Rough figures, taken from calculations and perturbed at random.

Q: What is the approximate r2SCAN meta-GGA GB segregation free energy for a solid solution of magnesium in aluminum at a temperature of 850 K? A: -0.2 eV.
Entry for P for Si in plane 3 (site 1, with 4 Si as neighbours) at a contact of amorphous Ti0.33Si0.67 on Si, sample 2: approximate r²SCAN (VASP, relaxed, k points: 4) segregation energy ΔE_seg vs. bulk = about -0.35 eV.
With approximate r2SCAN meta-GGA, the Em along [1 -1 0] for N(i) migration in ordered Hf0.5Zr0.5O2 (Pc, No. 7, ordered ferroelectric, +3 charge state) is 0.91 eV.
If you need the p-type barrier height for W/α-Ga2O3 (11-20) (remark: this method failed its lab check), approximate r²SCAN with HSE06 band edges gives about 4.25 eV.
Going by approximate HSE06 hybrid DFT, the pairing energy for neutral pair from neutral constituents (isolated defects minus complex) for the H–Mg complex (H(i)–Mg(Al)) in sapphire (Al2O3) should be about 6.74 eV.
The entry for PtSSe on WSi2N4 records the approximate r²SCAN+rVV10 with HSE06 band edges Ec(PtSSe) - Ec(WSi2N4) as about -1.04 eV.
Question: For Ge_Al or Ge_Ga at the Al0.25Ga0.75N/GaN(0001) interface (2.85×10¹⁴ cm⁻²), what is the ΔE_seg (GaN bulk → interface) in approximate r2SCAN meta-GGA? Answer: about -0.01 eV.
Within approximate HSE06 hybrid DFT, the pairing energy for neutral pair from neutral constituents (isolated defects minus complex) for a silicon–nitrogen divacancy (V(Si)–V(N)) in β-Si3N4 (remark: v_Si can rearrange into a lower defect) comes to about 5.4 eV.
The approximate r²SCAN+rVV10 with HSE06 band edges value of the Ev(Sb2Te3) - Ev(arsenene) for arsenene on Sb2Te3 (remark: this method failed a lab check: barrier for holes) is 0.25 eV.
The Ev(SrFI) - Ev(PbO) obtained with approximate r²SCAN+rVV10 with HSE06 band edges for a PbO/SrFI heterobilayer (remark: this method failed a lab check: barrier for holes) is -1.10 eV.
Modelling Ti on Si's site next to interstitial F in 4H-SiC (P63mc) with approximate HSE06 hybrid DFT, one finds that the pairing energy for neutral pair from neutral constituents (isolated defects minus complex) is 0.86 eV.
